Note: every value here is a machine-learned estimate of the named method's result; none was calculated or measured. Some random noise has been added.

Using ML-predicted HSE06, we find that the complex binding energy (sum of the two neutral formation energies minus that of the neutral pair) for a single Co interstitial and a single Al interstitial in adjacent positions in the silicon lattice is 1.8 eV.
If ML-predicted HSE06 is used for Ag at an interstitial site held at the Se4V complex in silicon (remark: all defects neutral), the resulting interstitial trapping energy is about 1.8 eV.
This section concerns silicon containing substitutional Re and the Ti interstitial as nearest neighbours, whose neutral-pair binding energy (positive when the pair is more stable than its separate neutral parts) in ML-predicted HSE06 is 2.23 eV.
The ML-predicted HSE06 number for the neutral complex binding energy of the P-on-Si substitution and vanadium at a site normally held by Si on neighbouring sites in SiGe is about 1.1 eV.
When a single Pt atom replacing Ge next to an interstitial Li atom in Ge is treated with ML-predicted HSE06, the neutral-state binding energy is about 1.59 eV.
With the ML-predicted HSE06 functional, the binding energy (neutral pair relative to its separate neutral parts, positive if bound) for W on the Ge sublattice and a single S interstitial on neighbouring sites in Ge (Fd-3m) works out to 0.87 eV.
System: Nb at an interstitial site and Y on the Si sublattice in adjacent positions in the Si (Fd-3m) lattice; functional: ML-predicted HSE06; binding energy (neutral pair relative to its separate neutral parts, positive if bound): about 2.2 eV.
For the defect-pair binding energy for an extra N atom between lattice sites immediately neighbouring a single vanadium interstitial in germanium (remark: all defects neutral), the ML-predicted HSE06 value is 2.9 eV.
Note on a complex of Re occupying one Si site and Hf substituting for Si at nearest-neighbour separation in SiGe, ordered as zinc blende (the real alloy is random): complex binding energy (sum of the two neutral formation energies minus that of the neutral pair) with ML-predicted HSE06 is 0.5 eV.
For reference, the ML-predicted HSE06 pair binding energy (neutral charge states, negative if unbound) for an interstitial Co atom as a nearest neighbour of Be on the Si sublattice in SiGe is 1.2 eV.
